Surrogate-model predictions

| Crystal | Method | Remark | W_sep [J/m^2] |
|---|---|---|---|
| Im-3m Nb(100) on Pm-3m Ni3Ge(100) | surrogate r2SCAN+rVV10 | - | 4.92 |
| cubic BeS(110)/tetragonal BaO2(001) interface | surrogate r2SCAN+rVV10 | - | 0.44 |
| CsCl-type LiTl(100)/fcc Pt(100) interface | surrogate r2SCAN+rVV10 | - | 3.54 |
| orthorhombic NaAlF4(010)/antiperovskite K3OI(100) interface | surrogate r2SCAN+rVV10 | - | 0.7 |
| CuZn(110) on TaSi2(0001) (C40 structure) | surrogate r2SCAN+rVV10 | this method has passed no lab check, and failed one on pairs that react | 3.13 |
| Ruddlesden-Popper Ba2ZrS4(001)/tetragonal TeO2(100) interface | surrogate r2SCAN+rVV10 | - | 0.68 |
| fluorite-type NiSi2(111)/tetragonal PdHg(111) interface | surrogate r2SCAN+rVV10 | - | 2.58 |
| cubic LuS(100)/rhombohedral PdCoO2(0001) interface | surrogate r2SCAN+rVV10 | - | 4.93 |
| Fm-3m NaBr(100) on P3121 BaZnO2(01-12) | surrogate r2SCAN+rVV10 | - | 0.67 |
| hexagonal NbB2(11-20)/orthorhombic FeSe2(010) interface | surrogate r2SCAN+rVV10 | this method failed a lab check: work of separation | 1.23 |
| fcc Cu(110)/cubic Sr3SnO(110) interface | surrogate r2SCAN+rVV10 | - | 1.39 |
| Pm-3m PrCd(110) on F-43m ThNiSn(100) | surrogate r2SCAN+rVV10 | this method failed a lab check: work of separation | 1.95 |
| Pd(001) on YAlO3(001) (orthorhombic perovskite structure) | surrogate r2SCAN+rVV10 | this method failed a lab check: a work of adhesion's change between two substrates | 1.5 |
| cubic HfRu(110)/cubic NiAl(110) interface | surrogate r2SCAN+rVV10 | - | 3.99 |
| rhombohedral TlBiTe2(0001)/orthorhombic YCuS2(001) interface | surrogate r2SCAN+rVV10 | - | 0.36 |
| P63/mmc Cd(0001) on Pnma CaH2(001) | surrogate r2SCAN+rVV10 | this method failed a lab check: work of separation | 0.62 |
| Pnma IrSi(101) on P42/mnm MnO2(110) | surrogate r2SCAN+rVV10 | this method failed a lab check: work of separation | 2.11 |
| orthorhombic Co2Si(001)/tetragonal Ca4Sb2O(001) interface | surrogate r2SCAN+rVV10 | this method failed a lab check: work of separation | 1.58 |
| tetragonal W2B(001)/defect chalcopyrite ZnAl2Se4(001) interface | surrogate r2SCAN+rVV10 | this method failed a lab check: work of separation | 2.33 |
| B2 TiRe(100)/rhombohedral Ti5Al2C3(0001) interface | surrogate r2SCAN+rVV10 | - | 5.05 |
| orthorhombic As2O5(100)/brownmillerite Ba2In2O5(100) interface | surrogate r2SCAN+rVV10 | - | 2.74 |
| tetragonal Cu2WS4(001)/cubic Na2S(111) interface | surrogate r2SCAN+rVV10 | - | 0.25 |
| cubic SrHg(100)/tetragonal TiSb2(112) interface | surrogate r2SCAN+rVV10 | - | 1.68 |
| tetragonal Mo3B2(201)/tetragonal SrGa4(101) interface | surrogate r2SCAN+rVV10 | - | 2.84 |
| cubic YIr2(110)/trigonal MgBe2N2(0001) interface | surrogate r2SCAN+rVV10 | this method failed a lab check: work of separation | 2 |
| C15 HfMo2(111)/bcc Mo(110) interface | surrogate r2SCAN+rVV10 | - | 5.82 |
| kagome CoSn(0001)/orthorhombic Cu3Sn(100) interface | surrogate r2SCAN+rVV10 | - | 3.35 |
| hexagonal Y5Ge3(0001)/α-Ti3SiC2(0001) interface | surrogate r2SCAN+rVV10 | - | 3.33 |
| cubic TiC(100)/trigonal Ni2In3(01-11) interface | surrogate r2SCAN+rVV10 | - | 2.37 |
| body-centered tetragonal In(001)/C15 ZrW2(110) interface | surrogate r2SCAN+rVV10 | - | 3.24 |
| Fm-3m Ag(100) on I41/amd YSi2(101) | surrogate r2SCAN+rVV10 | - | 1.91 |
| L10 NbIr(100)/trigonal CaMg2N2(0001) interface | surrogate r2SCAN+rVV10 | this method failed a lab check: work of separation | 2.12 |